Surrogate-model predictions

Pm-3m TiIr3 (110) on top of P6/mmm YSi2 (11-20) was studied in estimated r²SCAN+rVV10, where its work of separation (WoS) equals 4.2 J m-2.
Within estimated r²SCAN+rVV10, Im-3m Ir3Ge7 (110) on top of I4/mcm Nb5Ge3 (110) is found to have a work of separation (WoS) of 3.6 J m-2.
Fm-3m Cu (110) on top of P212121 BaGeO3 (001) was studied in estimated r²SCAN+rVV10 (remark: this method failed a lab check: work of separation), where its work of separation (WoS) equals 0.8 J m-2.
Fm-3m MgS (100) on top of R-3m NaN3 (01-12) was studied in estimated r²SCAN+rVV10, where its work of separation (WoS) equals 0.5 J m-2.
Cmcm Hf3AlN (001) on top of P4/mbm Hf3Ge2 (110) was studied in estimated r²SCAN+rVV10, where its work of separation (WoS) equals 3.4 J m-2.
Within estimated r²SCAN+rVV10, Pna21 BeSiN2 (010) on top of Pnma Mg2SiO4 (010) is found to have a work of separation (WoS) of 2 J m-2.
Cmcm ZrSi2 (001) on top of Fm-3m Pt (110) was studied in estimated r²SCAN+rVV10, where its work of separation (WoS) equals 4.8 J m-2.
Pm-3m CsPbCl3 (110) on top of Ia-3 La2O3 (110) was studied in estimated r²SCAN+rVV10, where its work of separation (WoS) equals 0.7 J m-2.